These calculated values have been blurred a little, so none is exact

MgO (Fm-3m), N migration by the vacancy mechanism, rock-salt, on O's site, paired with a vacancy of O, charge -1 by approximate r2SCAN -> migration barrier (in all three dimensions) 5.5 eV
Y2O3, interstitial Au in charge state +1, bixbyite by approximate HSE06 -> migration barrier (in all three dimensions) 0.82 eV
germanium, Bi on Ge's site next to N on Ge's site by approximate HSE06 -> binding energy (positive if they attract) (between neutral defects) 1.87 eV
monoclinic HfO2, Zr at a site normally held by Hf in the first coordination shell of Y at a site normally held by Hf by approximate HSE06 -> binding energy (positive if they attract) (between neutral defects) 0.03 eV
monoclinic Ga2O3, substitutional Mg on the Ga site and Hf occupying one Ga site on neighbouring sites by approximate HSE06 -> binding energy of the +1 complex 0.64 eV
C (Fd-3m), Si substituting for C in the first coordination shell of substitutional As on the C site by approximate HSE06 -> equilibrium binding energy at the valence band's top -2.23 eV
orthorhombic YF3, Br interstitial with charge +1 by approximate r2SCAN -> migration enthalpy (along [0 1 0]) 0.54 eV
wurtzite GaN, B on Ga's site next to Cd on Ga's site by approximate HSE06 -> pair binding energy at total charge +1 0.33 eV
wurtzite BeO, B atom occupying a Be site paired with a F atom occupying an O site by approximate HSE06 (remark: B_Be–F_O can rearrange into a lower defect) -> +1/0 level below the conduction band minimum 3.12 eV
Hf0.5Zr0.5O2 in hafnia's polar orthorhombic form, with Hf and Zr in alternate (001) planes, N on O's site next to Sc on Hf's site by approximate HSE06 -> binding energy with pair and constituents neutral 1.91 eV
zinc-blende GaAs (F-43m), S-on-As substitution next to the H_i defect by approximate HSE06 -> binding energy of the complex formed via S_As(+1) + H_i(-1) → S_As–H_i(0) 0.98 eV
HfSiO4 (I41/amd), complex of an yttrium atom occupying a hafnium site and a vacant oxygen site by approximate HSE06 -> binding energy (positive if they attract) (Y_Hf(-1) + v_O(-1) → Y_Hf–v_O(-2)) 0.28 eV
alpha-quartz SiO2 (P3221), Mg on Si's site next to interstitial Na by approximate HSE06 -> energy lowering upon pairing, Mg_Si(-1) + Na_i(+1) → Mg_Si–Na_i(0) 2.12 eV
zinc-blende ZnS, Ag at a Zn site by approximate HSE06 -> +1/0 level, VBM-referenced 0.01 eV
ZnSe (F-43m), Sn interstitial in the 0 charge state, zinc-blende by approximate HSE06 -> migration energy (in all three dimensions) 0.46 eV
bixbyite In2O3, V_In vacancy paired with a V_O vacancy by approximate HSE06 (remark: the host may rearrange around v_In–v_O(+2)) -> binding energy (positive if they attract) (Fermi level at mid-gap) 1.25 eV